Machine-learning estimates, not calculations

ML-HSE06 predicts that a pair made of substitutional Ag and substitutional Bi (AgSi–BiSi) in diamond cubic silicon has a binding energy for Fermi level in the middle of the gap (isolated defects minus complex) of 0.62 eV.
ML-HSE06 predicts that Cl on O's site next to interstitial Fe in monoclinic ZrO2 (P21/c) has a binding energy for neutral pair from neutral constituents (isolated defects minus complex) of 0.45 eV.
ML-estimated HSE06 gives As on Ga's site next to interstitial Be in wurtzite GaN (P63mc) a binding energy for As_Ga⁰ + Beᵢ²⁺ -> (As_Ga–Beᵢ)²⁺ (isolated defects minus complex) of 0.81 eV.
ML-HSE06 predicts that a pair made of a C atom occupying an O lattice site and a Li atom occupying an Al lattice site (CO–LiAl) in alpha-alumina has a binding energy for C_O⁴⁺ + Li_Al²⁻ -> (C_O–Li_Al)²⁺ (isolated defects minus complex) of 4.55 eV.
estimated HSE06 predicts that a pair made of a Cl atom occupying a C lattice site and an O atom occupying a C lattice site (ClC–OC) in 3C-silicon carbide has a binding energy for Cl_C⁺ + O_C²⁺ -> (Cl_C–O_C)³⁺ (isolated defects minus complex) of 0.15 eV.
surrogate HSE06 predicts that a pair made of an In atom occupying a Hf lattice site and the Fe interstitial (In_Hf–Feᵢ) in monoclinic hafnium oxide (P2₁/c) has a binding energy for In_Hf⁻ + Feᵢ³⁺ -> (In_Hf–Feᵢ)²⁺ (isolated defects minus complex) of 1.11 eV.
ML-HSE06 gives a pair made of a Lu atom occupying an Y lattice site and a vacancy on the O sublattice (LuY–VO) in cubic yttrium oxide (Ia3̄) a binding energy for Lu_Y⁰ + V_O⁺ -> (Lu_Y–V_O)⁺ (isolated defects minus complex) of 0.07 eV.
ML-HSE06 gives In on Zn's site next to interstitial Cu in wurtzite ZnO (P63mc) a binding energy for neutral pair from neutral constituents (isolated defects minus complex) of -0.47 eV.